Predictions of a model fitted to DFT for possibly hypothetical materials (not calculations)

* ML phosphorene in contact with Ru(101̄1): ML-r²SCAN+rVV10 with HSE06 band edges (remark: this method failed a lab check) electron barrier 0.6 eV
* ML MoTe₂ in contact with Pd(100): ML-r²SCAN+rVV10 with HSE06 band edges (remark: this method failed a lab check) electron barrier 0.9 eV
* monolayer GaTe on PtTe2: ML-r²SCAN+rVV10 with HSE06 band edges (remark: this method failed a lab check) electron barrier 0.8 eV
* ML α-In₂Se₃ (tetrahedral In down) in contact with W(111): ML-r²SCAN+rVV10 with HSE06 band edges (remark: this method failed a lab check) electron barrier 0.4 eV
* ML TiS₃ in contact with IrTe₂: ML-r²SCAN+rVV10 with HSE06 band edges (remark: this method failed a lab check) electron barrier 0.5 eV
* monolayer PdS2 on ZrSiSe: ML-r²SCAN+rVV10 with HSE06 band edges (remark: this method failed a lab check) electron barrier 0.9 eV
* ML SnO in contact with As(0001): ML-r²SCAN+rVV10 with HSE06 band edges (remark: this method failed a lab check) electron barrier 2.0 eV
* ML WSSe (Se side down) in contact with CoSi₂(110): ML-r²SCAN+rVV10 with HSE06 band edges (remark: this method failed a lab check) electron barrier 1.1 eV
* ML MoSSe (Se side down) in contact with TiTe₂: ML-r²SCAN+rVV10 with HSE06 band edges (remark: this method failed a lab check) electron barrier 1.3 eV
* ML ZrSe₃ in contact with NbS₂: ML-r²SCAN+rVV10 with HSE06 band edges (remark: this method failed a lab check) electron barrier 1.1 eV
* ML PtTe₂ in contact with PdBi₂: ML-r²SCAN+rVV10 with HSE06 band edges (remark: this method failed a lab check) electron barrier 0.5 eV
* ML HfSe₂ in contact with Ir(100): ML-r²SCAN+rVV10 with HSE06 band edges (remark: this method failed a lab check) electron barrier 0.5 eV
* monolayer GeS on Fe(110): ML-r²SCAN+rVV10 with HSE06 band edges (remark: this method failed a lab check) electron barrier 1.1 eV
* ML SnO in contact with Pd(110): ML-r²SCAN+rVV10 with HSE06 band edges (remark: this method failed a lab check) electron barrier 2.2 eV
* monolayer SnSe on Sb(01-12): ML-r²SCAN+rVV10 with HSE06 band edges (remark: this method failed a lab check) electron barrier 0.9 eV
* ML GeSe in contact with CoSi₂(111): ML-r²SCAN+rVV10 with HSE06 band edges (remark: this method failed a lab check) electron barrier 1.2 eV